Surrogate-model predictions

1. film of cubic YSe(100) on tetragonal Mo3B2(110): surrogate r2SCAN+rVV10 separation work 2.52 J/m2